Surrogate-model predictions

Within ML-r2SCAN+rVV10, Im-3m Cr(110) on Fm-3m Rh2P(100) is found to have a W_sep of 5.22 J m-2.

Ag2SeO4 (001) (Fddd) on AuI (001) (P4_2/ncm) was studied in ML-r2SCAN+rVV10, where its W_sep equals 0.3 J m-2.

the Ti (0001)–Sr-ended SrVO3 (001) interface was studied in ML-r2SCAN+rVV10 (remark: this method has passed no lab check, and failed one on pairs that react), where its W_sep equals 1.77 J m-2.

the Al (111)–C-ended Ti3AlC (111) interface was studied in ML-r2SCAN+rVV10 (remark: this method has passed no lab check, and failed one on pairs that react), where its W_sep equals 3.11 J m-2.

Within ML-r2SCAN+rVV10, La (0001) (P6_3/mmc) on Ca3SiO (100) (Pnma) (remark: this method failed a lab check: work of separation) is found to have a W_sep of 1.13 J m-2.

Within ML-r2SCAN+rVV10, the V (110)–O-ended PdCoO2 (0001) interface (remark: this method has passed no lab check, and failed one on pairs that react) is found to have a W_sep of 6.38 J m-2.

Al(001) on Si3N4(10−10) (β-silicon nitride structure) was studied in ML-r2SCAN+rVV10 (remark: this method failed its lab check), where its W_sep equals 2.36 J m-2.

Within ML-r2SCAN+rVV10, CuAl (11-2) (C2/m) on MgAg (100) (Pm-3m) is found to have a W_sep of 2.2 J m-2.

Ac (111) (Fm-3m) on Pt (110) (Fm-3m) was studied in ML-r2SCAN+rVV10, where its W_sep equals 4.74 J m-2.

YScO3 (100) (Pnma) on NdScO3 (100) (Pnma) was studied in ML-r2SCAN+rVV10, where its W_sep equals 3.11 J m-2.

TiAl (110) (P4/mmm) on Na (100) (Im-3m) was studied in ML-r2SCAN+rVV10, where its W_sep equals 0.86 J m-2.

Within ML-r2SCAN+rVV10, the Zn (0001)–PbWO4 (001) interface (remark: this method failed a lab check: a work of adhesion's change between two substrates) is found to have a W_sep of 0.45 J m-2.

I4/mcm Mo5Si3(100) on Fm-3m HoTe(100) was studied in ML-r2SCAN+rVV10, where its W_sep equals 2.22 J m-2.

Within ML-r2SCAN+rVV10, Yb (111) (Fm-3m) on CuAlO2 (11-20) (R-3m) (remark: this method failed a lab check: work of separation) is found to have a W_sep of 1.46 J m-2.

Within ML-r2SCAN+rVV10, Ru4Si3 (001) (Pnma) on RbErS2 (0001) (R-3m) (remark: this method failed a lab check: work of separation) is found to have a W_sep of 0.38 J m-2.

V(110) on TaN-ended Ta2N(11−21) (ε-Fe2N structure) was studied in ML-r2SCAN+rVV10 (remark: this method has passed no lab check, and failed one on pairs that react), where its W_sep equals 4.62 J m-2.